UBi2S6 (space group P42/m) by ML-r2SCAN+rVV10 -> electron density of states mass 10.7 m_e
CaAgSeBr (space group R-3m) by ML-r2SCAN+rVV10 -> electron density of states mass 0.32 m_e
CoCr3(NO4)4 (space group Pm) by ML-r2SCAN+U -> electron density of states mass 10.6 m_e
Na3MgAg3Se4 (space group P4/nmm) by ML-r2SCAN+rVV10 -> electron density of states mass 0.186 m_e
CsRb3Ga2P2 (space group Pm) by ML-r2SCAN+rVV10 -> electron density of states mass 0.94 m_e
La2NTeH (space group I-4m2) by ML-r²SCAN -> electron density of states mass 0.83 m_e
Ca2Cu3VS6 (space group C2/c) by ML-r²SCAN -> electron density of states mass 5.1 m_e
GdMg2Sc3Se2O6 (space group P-1) by ML-r²SCAN -> electron density of states mass 3.4 m_e
Sr4Mg3Ge2Br18 (space group Ibam) by ML-r2SCAN+rVV10 -> electron density of states mass 2.67 m_e
C18H12F3NO3 (space group P-1) by ML-r2SCAN+rVV10 -> electron density of states mass 8.0 m_e
Ba3CrN4 (space group Pbca) by ML-r²SCAN -> electron density of states mass 2.07 m_e
C11H13CuBiO6 (space group P21) by ML-r2SCAN+rVV10 -> electron density of states mass 16.2 m_e
Zn4PbS6 (space group Cc) by ML-r²SCAN -> electron density of states mass 0.254 m_e
Sr3LaP3 (space group R3c) by ML-r2SCAN+rVV10 -> electron density of states mass 1.68 m_e
Rb2AgI3 (space group Pnma) by ML-r2SCAN+rVV10 -> electron density of states mass 0.32 m_e
BaV2O6 (space group Pnma) by ML-r²SCAN -> electron density of states mass 8.3 m_e
Fr2AgGaF6 (space group Fm-3m) by ML-r²SCAN -> electron density of states mass 0.40 m_e
Fe8H10At2MnN4O2 (space group C2/c) by ML-r2SCAN+rVV10 -> electron density of states mass 9.5 m_e
Fr2NiF5 (space group P4/mmm) by ML-r²SCAN -> electron density of states mass 14.5 m_e
Ba2MgAsP (space group Cmc21) by ML-r²SCAN -> electron density of states mass 0.51 m_e
CsCd2I5 (space group P21/m) by ML-r2SCAN+rVV10 -> electron density of states mass 0.40 m_e
CoCaVF7 (space group P21/c) by ML-r2SCAN+U -> electron density of states mass 23.5 m_e
Se9H7FO2S (space group P-1) by ML-r2SCAN+rVV10 -> electron density of states mass 2.13 m_e
NbCl5 (space group P-1) by ML-r2SCAN+rVV10 -> electron density of states mass 6.5 m_e